Estimated by a model fitted to DFT

ML-estimated r2SCAN+rVV10 predicts that orthorhombic Nb2B3(010) deposited on cubic RbCl(100) (remark: this method failed a lab check: work of separation) has a work of separation of 0.42 J/m².
ML-estimated r2SCAN+rVV10 predicts that tetragonal LaOBr(001) deposited on orthorhombic CaZrO3(010) has a work of separation of 0.5 J/m².
ML-estimated r2SCAN+rVV10 predicts that cubic LaPt2(110) deposited on fluorite CaF2(110) (remark: this method failed a lab check: work of separation) has a work of separation of 1.19 J/m².
ML-estimated r2SCAN+rVV10 gives hexagonal LaSeF(0001) deposited on rhombohedral GeSb2Te4(0001) a work of separation of 0.33 J/m².
ML-estimated r2SCAN+rVV10 predicts that Chevrel-phase Mo3Te4(10-11) deposited on rutile IrO2(110) has a work of separation of 1.11 J/m².
ML-estimated r2SCAN+rVV10 predicts that cubic MgAu(110) deposited on TiO2(100) (P42/mnm) (remark: this method failed a lab check: work of separation) has a work of separation of 0.99 J/m².
ML-estimated r2SCAN+rVV10 gives Im-3m Mo(110) on I41/amd ScVO4(110) (remark: this method failed a lab check: work of separation) a work of separation of 1.98 J/m².
ML-estimated r2SCAN+rVV10 gives oP10-CrB4(101) deposited on orthorhombic PtGe(001) a work of separation of 2.37 J/m².
ML-estimated r2SCAN+rVV10 predicts that hexagonal Tc(0001) deposited on cubic Nb3Sn(111) has a work of separation of 4.24 J/m².
ML-estimated r2SCAN+rVV10 predicts that hexagonal NbAu2(11-20) deposited on hexagonal WC(10-10) has a work of separation of 3.93 J/m².
ML-estimated r2SCAN+rVV10 predicts that cubic ScPd3(111) deposited on fcc Ag(111) has a work of separation of 2.92 J/m².
ML-estimated r2SCAN+rVV10 gives β′-TaRu(110) deposited on cubic KCl(100) (remark: this method failed a lab check: work of separation) a work of separation of 0.73 J/m².
ML-estimated r2SCAN+rVV10 gives α-Pa(101) deposited on hexagonal ZnO(0001)A (remark: this method failed a lab check: work of separation) a work of separation of 4.5 J/m².
ML-estimated r2SCAN+rVV10 predicts that Sb(0001) on ZrO2(100) (polar orthorhombic hafnia structure) (remark: this method failed a lab check: a work of adhesion's change between two substrates) has a work of separation of 0.36 J/m².
ML-estimated r2SCAN+rVV10 gives rhombohedral PtTe(0001) deposited on tetragonal Ti2N(110) a work of separation of 2.64 J/m².
ML-estimated r2SCAN+rVV10 predicts that hexagonal TiB2(0001) deposited on rhombohedral RbDyS2(0001) (remark: this method failed a lab check: work of separation) has a work of separation of 0.72 J/m².